Estimates for ideal, clean interfaces

Compound & Theory & Work of separation W_sep [J/m^2] \\
\hline
InGa3N4(010) (Cm) [wurtzite (11-20)] grown on Ta3N5(110) (Cmcm) & surrogate r2SCAN+rVV10 & 1.8 \\